Estimates, from a fitted model

For each compound: ML-estimated Debye temperature [kelvins]; ML-estimated formation enthalpy [eV/atom]
NdSnAsO = 235 -1.81
Cs2N7 (cesium nitride) = 164 0.01
BaSc2Ru2 intermetallic = 213 -0.38
Ba2Co2O5 (barium cobalt oxide) = 327 -2.10
NiTe1.31Se0.69 = 223 -0.25
Re0.39Mo0.61 intermetallic = 368 0.01
Co1.2Fe0.05Ge (cobalt iron germanide) = 407 -0.21
RbY5O8 (rubidium yttrium oxide) = 451 -3.69
Ru1.57Sn0.43As (P-62m) = 315 -0.29
AgHg2YS4 (silver mercury yttrium sulfide) = 177 -0.87
SrCo1.87Ni0.13As2 (strontium cobalt nickel arsenide) = 263 -0.62
Hf2Ta4Te12Rh3 = 163 -0.63
BaAg2SnS2Se2 = 172 -0.86
ZnLuS (zinc lutetium sulfide) = 297 -1.38
LiAu2Si (lithium gold silicide) = 216 -0.32
Fe7NiGe16 (iron nickel germanide) = 417 -0.10
TlPt2Se3 (thallium platinum selenide) = 153 -0.39
LaRu2C2 (F222) = 349 -0.30
NbPt intermetallic = 363 -0.62
LaFeGe (lanthanum iron germanide) = 254 -0.57
ZrNiSi = 512 -0.94
HfAl9Cu2 = 436 -0.24
N0.8C0.2 = 281 0.64
Ru15C2S15 = 401 -0.37
Ce3Sb4Pt3 = 237 -1.17
BaOs2P3 = 301 -0.72
ZnNb3Se6 (zinc niobium selenide) = 249 -0.96
Pt17Se15 = 223 -0.29
K2SnGe3Te9 = 142 -0.40
Pd3C (palladium carbide) (Pnma) = 267 0.03
Y2Re3Si4 (yttrium rhenium silicide) = 368 -0.67
V3N5 = 632 -0.70